{"formula": "monoclinic Ac₂MnSnO₆", "sg": "P2₁/m", "xc": "ML-r²SCAN+U", "max. atomic-sphere spin moment ms [μB]": 4.2}
{"formula": "Ca2Ge3SbRu2", "sg": "I-4", "xc": "ML-DFT (r2SCAN)", "max. atomic-sphere spin moment ms [μB]": 0.2}
{"formula": "monoclinic Ca₁₂Fe₃SbO₁₈", "sg": "P2₁", "xc": "ML-r²SCAN+U", "max. atomic-sphere spin moment ms [μB]": 3.8}
{"formula": "orthorhombic RhMnRuIr", "sg": "Immm", "xc": "ML-DFT (r2SCAN)", "max. atomic-sphere spin moment ms [μB]": 3.5}
{"formula": "tetragonal VNi₆Sb", "sg": "P4/mmm", "xc": "ML-DFT (r2SCAN)", "max. atomic-sphere spin moment ms [μB]": 0.4}
{"formula": "orthorhombic Y₃Ti₃Fe₈Ge₈", "sg": "Immm", "xc": "ML-DFT (r2SCAN)", "max. atomic-sphere spin moment ms [μB]": 2.6}
{"formula": "tetragonal AuMn₂Sb₂", "sg": "I4/mmm", "xc": "ML-DFT (r2SCAN)", "max. atomic-sphere spin moment ms [μB]": 4.1}
{"formula": "monoclinic CaV₃O₅", "sg": "P2₁/m", "xc": "ML-r²SCAN+U", "max. atomic-sphere spin moment ms [μB]": 1.9}
{"formula": "orthorhombic FeZr₂O₄", "sg": "Imma", "xc": "ML-r²SCAN+U", "max. atomic-sphere spin moment ms [μB]": 3.1}
{"formula": "orthorhombic Cu₂NiGeTe₄", "sg": "Fmm2", "xc": "ML-DFT (r2SCAN)", "max. atomic-sphere spin moment ms [μB]": 0.7}
{"formula": "K2MnCl4", "sg": "Pbam", "xc": "ML-r²SCAN+U", "max. atomic-sphere spin moment ms [μB]": 4.5}
{"formula": "CuNi2IrO6", "sg": "P1", "xc": "ML-r²SCAN+U", "max. atomic-sphere spin moment ms [μB]": 1.6}
{"formula": "orthorhombic Ga₃CuNi₄Sn₄Rh₄", "sg": "Cmcm", "xc": "ML-DFT (r2SCAN)", "max. atomic-sphere spin moment ms [μB]": 0.4}
{"formula": "triclinic LaRuSi₂", "sg": "P-1", "xc": "ML-DFT (r2SCAN)", "max. atomic-sphere spin moment ms [μB]": 0.2}
{"formula": "trigonal Na₆Ir₉S₉O₁₀", "sg": "P3m1", "xc": "ML-DFT (r2SCAN)", "max. atomic-sphere spin moment ms [μB]": 0.3}
{"formula": "monoclinic Cr₃GaSi₁₆Pd₄", "sg": "C2/c", "xc": "ML-DFT (r2SCAN)", "max. atomic-sphere spin moment ms [μB]": 1.2}
{"formula": "FePd9Pt2", "sg": "P2/m", "xc": "ML-DFT (r2SCAN)", "max. atomic-sphere spin moment ms [μB]": 3.6}
{"formula": "hexagonal TaReN₂", "sg": "P-6m2", "xc": "ML-DFT (r2SCAN)", "max. atomic-sphere spin moment ms [μB]": 0.3}
{"formula": "triclinic RbTh₄Pa₅V₂O₂₆", "sg": "P-1", "xc": "ML-DFT (r2SCAN)", "max. atomic-sphere spin moment ms [μB]": 0.9}
{"formula": "orthorhombic Zr₃Co₂Ir", "sg": "Cmmm", "xc": "ML-DFT (r2SCAN)", "max. atomic-sphere spin moment ms [μB]": 1.7}
{"formula": "tetragonal SrCoSn", "sg": "P4/nmm", "xc": "ML-DFT (r2SCAN)", "max. atomic-sphere spin moment ms [μB]": 1.8}
{"formula": "UWC2", "sg": "Pnma", "xc": "ML-DFT (r2SCAN)", "max. atomic-sphere spin moment ms [μB]": 1.0}
{"formula": "hexagonal Sc₃Co₂RuGe₃", "sg": "P-62m", "xc": "ML-DFT (r2SCAN)", "max. atomic-sphere spin moment ms [μB]": 1.2}
{"formula": "trigonal CrNiAs₂", "sg": "P-3m1", "xc": "ML-DFT (r2SCAN)", "max. atomic-sphere spin moment ms [μB]": 3.0}
{"formula": "trigonal Na₂Gd₆Zr₄Te₉N₆", "sg": "P3", "xc": "ML-r²SCAN+rVV10", "max. atomic-sphere spin moment ms [μB]": 7.0}
{"formula": "orthorhombic Mn₂VSiS₄", "sg": "Fmm2", "xc": "ML-DFT (r2SCAN)", "max. atomic-sphere spin moment ms [μB]": 4.0}
{"formula": "orthorhombic CrCuSbW₃", "sg": "Ama2", "xc": "ML-DFT (r2SCAN)", "max. atomic-sphere spin moment ms [μB]": 2.1}
{"formula": "orthorhombic V₄SiC₂", "sg": "Cmcm", "xc": "ML-DFT (r2SCAN)", "max. atomic-sphere spin moment ms [μB]": 0.3}
{"formula": "FeMo3NdO8", "sg": "Cm", "xc": "ML-r²SCAN+U", "remark": "4f moments left out", "max. atomic-sphere spin moment ms [μB]": 3.8}
{"formula": "triclinic MnIn₂Te₃Se", "sg": "P1", "xc": "ML-r²SCAN+rVV10", "max. atomic-sphere spin moment ms [μB]": 4.3}
{"formula": "trigonal Ba₂SrMnSb₈", "sg": "P3m1", "xc": "ML-r²SCAN+rVV10", "max. atomic-sphere spin moment ms [μB]": 4.2}
{"formula": "orthorhombic Rb₂RuCl₂F₄", "sg": "Fmmm", "xc": "ML-DFT (r2SCAN)", "max. atomic-sphere spin moment ms [μB]": 1.2}